Surrogate-model predictions (not calculations)

1. GaRh2Zr2 (C2/m): ML-r2SCAN meta-GGA resistivity times mean free path 16.6 ×10⁻¹⁶ Ω m²
2. Cu3LaSi2 (Pmm2): ML-r2SCAN meta-GGA resistivity times mean free path 19.3 ×10⁻¹⁶ Ω m²
3. Zr2Pd3Si4 (Cmce): ML-r2SCAN meta-GGA resistivity times mean free path 24.7 ×10⁻¹⁶ Ω m²
4. SrNi5Zn7 (Imm2): ML-r2SCAN meta-GGA resistivity times mean free path 14.7 ×10⁻¹⁶ Ω m²
5. Sr2Ca6Ge5IrPt20 (I4mm): ML-r2SCAN meta-GGA resistivity times mean free path 27.3 ×10⁻¹⁶ Ω m²
6. Zn9Au2Ca (I41/amd): ML-r2SCAN meta-GGA resistivity times mean free path 19.6 ×10⁻¹⁶ Ω m²
7. Pt3Pd4V2 (P4/mmm): ML-r2SCAN meta-GGA resistivity times mean free path 11.0 ×10⁻¹⁶ Ω m²
8. Ag2ZrTi3 (P4/mmm): ML-r2SCAN meta-GGA resistivity times mean free path 18.7 ×10⁻¹⁶ Ω m²
9. GaRhPd14 (P-1): ML-r2SCAN meta-GGA resistivity times mean free path 10.6 ×10⁻¹⁶ Ω m²
10. Ag2Cu3CoBr2F13 (P31m): ML-r2SCAN meta-GGA resistivity times mean free path 96 ×10⁻¹⁶ Ω m²
11. VRhPdSe4 (Imma): ML-r2SCAN meta-GGA resistivity times mean free path 26.3 ×10⁻¹⁶ Ω m²
12. Cr2DySi2 (I4/mmm): ML-r2SCAN meta-GGA resistivity times mean free path 21.4 ×10⁻¹⁶ Ω m²
13. Fe2NiS4 (Fd-3m): ML-r2SCAN+rVV10 resistivity times mean free path 34.9 ×10⁻¹⁶ Ω m²
14. Y2MnAl9Cr2Cu2 (P212121): ML-r2SCAN meta-GGA resistivity times mean free path 37.9 ×10⁻¹⁶ Ω m²
15. In3Zr (I4/mmm): ML-r2SCAN meta-GGA resistivity times mean free path 20.8 ×10⁻¹⁶ Ω m²
16. SnZn5Ag6 (Immm): ML-r2SCAN meta-GGA resistivity times mean free path 11.7 ×10⁻¹⁶ Ω m²
17. AuCuTaTi (P4mm): ML-r2SCAN meta-GGA resistivity times mean free path 18.3 ×10⁻¹⁶ Ω m²
18. Sc5Si3 (I4/mcm): ML-r2SCAN meta-GGA resistivity times mean free path 26.9 ×10⁻¹⁶ Ω m²
19. Ni8Mg3Y (R3m): ML-r2SCAN meta-GGA resistivity times mean free path 12.6 ×10⁻¹⁶ Ω m²
20. Co4ScGe2 (P42/mnm): ML-r2SCAN meta-GGA resistivity times mean free path 15.9 ×10⁻¹⁶ Ω m²
21. Sr3Ba2Sb9As6 (R3m): ML-r2SCAN+rVV10 resistivity times mean free path 58.3 ×10⁻¹⁶ Ω m²
22. MnHf3S8 (R-3m): ML-r2SCAN+rVV10 resistivity times mean free path 283 ×10⁻¹⁶ Ω m²
23. YHf3GeBi2Au7 (Pmm2): ML-r2SCAN meta-GGA resistivity times mean free path 25.5 ×10⁻¹⁶ Ω m²
24. Ti4GeN3 (P63/mmc): ML-r2SCAN+rVV10 resistivity times mean free path 12.1 ×10⁻¹⁶ Ω m²
25. AlGa2Ti (P4/mmm): ML-r2SCAN meta-GGA resistivity times mean free path 9.1 ×10⁻¹⁶ Ω m²
26. Ni7Fe2 (P-31m): ML-r2SCAN meta-GGA resistivity times mean free path 8.1 ×10⁻¹⁶ Ω m²
27. Mg16Al14InBr5 (P1): ML-r2SCAN meta-GGA resistivity times mean free path 40.2 ×10⁻¹⁶ Ω m²
28. In3PdMg (P21/c): ML-r2SCAN+rVV10 resistivity times mean free path 17.6 ×10⁻¹⁶ Ω m²
29. GaZnRh2 (Fm-3m): ML-r2SCAN meta-GGA resistivity times mean free path 11.7 ×10⁻¹⁶ Ω m²
30. SnPd5Mg6 (Immm): ML-r2SCAN meta-GGA resistivity times mean free path 12.7 ×10⁻¹⁶ Ω m²
31. Sn2GaAl9 (P4/mmm): ML-r2SCAN meta-GGA resistivity times mean free path 7.0 ×10⁻¹⁶ Ω m²
32. AuRh3Ir4Sn8La4 (R-3m): ML-r2SCAN meta-GGA resistivity times mean free path 20.6 ×10⁻¹⁶ Ω m²